amorphous Si96Mg4 oxynitride with 50% N by ML-r²SCAN+rVV10 (remark: a learned potential made the glass) => ΔE_f -1.90 eV atom⁻¹
largely disordered Ru3Sr/a-Al2O3 interface by ML-r2SCAN (remark: a learned potential made the glass) => W_sep (unrelaxed) 3.06 J m-2
KMnLaF6 (210) in Pnma by ML-r2SCAN => E_surf 0.48 J m-2
monoclinic ScNbO4(010) grown on rhombohedral Ba3W2O9(01-12) by ML-r²SCAN+rVV10 (remark: this method failed a lab check) => work per unit area to separate the interface into two free surfaces 0.86 J m-2
Y4Te3 in Pm-3m by ML-r2SCAN => enthalpy of formation -1.22 eV atom⁻¹
amorphous In55Zn37W8 oxide by ML-r²SCAN+rVV10 (remark: a learned potential made the glass) => Young's modulus E 98 GPa
SbSiTe3 in P-31m, at 300 K by ML-r²SCAN+rVV10 => lattice thermal conductivity without isotope scattering 2.17 W/m-K
BaYbAgS3 in C2/m by ML-r²SCAN+rVV10 => mean κ_lat at 300 K with no phonon–isotope scattering (r2SCAN phonon BTE) 1.40 W/m-K